Predictions of a model fitted to DFT for real and hypothetical materials (not simulated directly):

ML-r2SCAN+rVV10 predicts that a-In2O3-SiO2-Ga2O3 (molar ratio 34.8:55.1:10.1) (remark: a learned potential made the glass) has a formation energy relative to the pure elements of -2.3 eV per atom.
ML-r2SCAN meta-GGA predicts that B2BaO8Si2 in P-3m1, trigonal has an effective mass of electrons of 0.6 m0.
ML-r2SCAN+U+rVV10 predicts that a FeHfO6SiTl(001) slab in P1, triclinic has a specific surface energy of 0.4 J m⁻².
ML-r2SCAN meta-GGA gives AsMnRu2 in Cmcm, orthorhombic a predicted VBM–CBM gap of 0.0 eV.
ML-r2SCAN meta-GGA gives B2C18O4F12 in C2/c a predicted VBM–CBM gap of 1.9 eV.
ML-r2SCAN meta-GGA predicts that Li2Ag2CaF6 in C2/m has a hole effective mass mh* of 5 m0.
ML-HSE06 hybrid DFT gives the Al_Be defect in ordered BeSiAs1.5P0.5 in C2, monoclinic (remark: further charges may be stable) a trap level Et − Ev (+1/0) of 1.6 eV.
ML-r2SCAN+rVV10 gives Ca73Ge27 metallic glass (remark: a learned potential made the glass) a formation energy relative to the pure elements of -0.3 eV per atom.
an ML model of a dielectric-dependent hybrid + spin-orbit coupling gives BiAl0.75Sc0.25O3/Ca0.5Pb0.5SnO3 on GdGaO3(001) (remark: this method failed a lab check) a conduction-band offset (Ca0.5Pb0.5SnO3 minus BiAl0.75Sc0.25O3) of 0.5 eV.
ML-r2SCAN meta-GGA gives an isolated Ga solute atom in Co in Pm-3n, cubic a ΔH_sol (elemental solute reference) of -0.5 eV.
ML-r2SCAN+rVV10 predicts that Na2PaSe3 in C2/m, monoclinic has a heat of formation of -1.6 eV per atom.
ML-r2SCAN with HSE06 band edges gives the Al_Sn defect in ordered BeSn0.5Ge0.5As2 in I-4, tetragonal (in the growth regime where the defect forms most readily) (remark: further charges may be stable) a defect formation energy E^f for a mid-gap Fermi level of -0.2 eV.
ML-HSE06 + spin-orbit coupling gives AlAs0.125Sb0.875/In0.4375Al0.375Ga0.1875As0.75Sb0.25 on AlAs0.125Sb0.875(001) (remark: this method failed a lab check) a valence-band offset (AlAs0.125Sb0.875 minus In0.4375Al0.375Ga0.1875As0.75Sb0.25) of 0.0 eV.
ML-r2SCAN meta-GGA gives a Co2PdS4(311) slab in Fd-3m, cubic a work function φ of 5.4 eV.
ML-r2SCAN meta-GGA predicts that ordered Rb2Te0.25S0.75 in Pm, monoclinic has a B0 of 14 GPa.
ML-r2SCAN with HSE06 band edges gives interstitial Ge in Ge2ON2 in Cmc21 (remark: further charges may be stable) a trap level Et − Ev (+1/0) of 3.4 eV.